Machine-learning estimates, not calculations

formula	method	remark	work of separation [J/m²]
hexagonal Ti2GaN (0001) on top of rhombohedral Y2C (0001)	ML-predicted r2SCAN+rVV10	-	2.98
hexagonal AuSn (10-10) on top of tetragonal TaAs (001)	ML-predicted r2SCAN+rVV10	-	2.76
Ca (001) deposited on BaO-terminated BaZrO3 (001)	ML-predicted r2SCAN+rVV10	this method failed a lab check: a work of adhesion's change between two substrates	0.6
cubic PrHg (111) on top of tetragonal TiAl3 (101)	ML-predicted r2SCAN+rVV10	-	2.48